Neural-network predictions for known or invented materials.

ML-r²SCAN gives PtZn/amorphous Al2O3 (remark: a learned potential made the glass; this method failed a lab check) an effective work function of 4.33 eV. an ML model of the study of a defect (r2SCAN, against HSE06's band edges, with one trapped carrier's self-interaction removed) gives Cl replacing Se in CsDySe3Sr (P21/c, No. 14) (remark: further charges may be stable) a defect's formation energy in mid-gap, under the growth that favours it of -0.52 eV.